A fitted model's guesses for known or invented materials (not simulated directly)

compound	symmetry	case	method	remark	result
β-Al0.25In0.5Ga1.25O3/β-Ga0.5Al1.5O3 interface, (−201) orientation, at the in-plane lattice constant of β-Al0.25Ga1.75O3	-	-	an ML model of a dielectric-dependent hybrid+SOC	this method failed a lab check	CBO (β-Al1.5Ga0.5O3 − β-Al0.25In0.5Ga1.25O3) 1.32 eV
film of W2C(010) (Pbcn) on IrO2(100) (P4_2/mnm), lattice match 2	-	-	ML-r²SCAN+rVV10	this method failed a lab check	interfacial work of separation 4.86 J/m²
a-SiO2/a-HfO2 (oxide layer: 75% Ba + 25% P)	-	-	ML-r2SCAN meta-GGA	a learned potential made the glass; this method failed a lab check; the HfO2 is largely crystalline	ΔV_T -1.179 V
Fm-3m SrO(100) on Pnma YAlO3(110)	-	-	ML-r²SCAN+rVV10 with HSE06 band edges	-	VBO (SrO − YAlO3) 1.22 eV
PdAu2Zn8	Imm2	-	ML-r2SCAN meta-GGA	-	ħω_p 6.60 eV
Zr2Cu5SnPd6Au	R-3m	(10-14) surface	ML-r2SCAN meta-GGA	-	r²SCAN ΔE_ads(F) -1.91 eV
Sb(0001)/single-layer WS2 contact	-	-	ML-r²SCAN+rVV10	-	rigid work of separation 0.25 J/m²
amorphous Si0.93B0.04Ca0.03O1.08N0.58	-	-	ML-r²SCAN with HSE06's shift	a learned potential made the glass; this method failed a lab check	estimated Tauc gap 5.35 eV
orthorhombic Mn3B4	Immm	-	ML-GGA-PBEsol	-	shear modulus 187 GPa
LaAgZnAl2	I-4m2	-	ML-r2SCAN meta-GGA	-	ħω_p 5.25 eV
amorphous Si51La49 oxynitride with 40% N	-	-	ML-r2SCAN meta-GGA	a learned potential made the glass	ΔE_form -2.55 eV/atom
monoclinic PtZn2IrO5	Pm	-	ML-r2SCAN meta-GGA	-	ΔH_f -1.06 eV/atom
rhombohedral BaThSb2	R-3m	interstitial Sb (Sb_{i}), at the defect's most favorable μ limit	ML-r²SCAN with HSE06 band edges	further charges may be stable	ΔH_f (E_F = E_VBM + E_g/2) 2.15 eV
monoclinic Mn3CaAg2(1 0 0) surface	C2/m	-	ML-r2SCAN meta-GGA	-	r2SCAN E_ad(NH3) -0.82 eV
amorphous P2O5/InAlAs2 stack	-	-	ML-r²SCAN with hybrid band edges	a learned potential made the glass; this method failed a lab check	conduction-band offset ΔE_c (P2O5 relative to InAlAs2) 3.48 eV
film of Ba2ZnBi2(110) (Ibam) on BAs(110) (F-43m), lattice match 3	-	-	ML-r²SCAN+rVV10	this method failed a lab check	interfacial work of separation 0.64 J/m²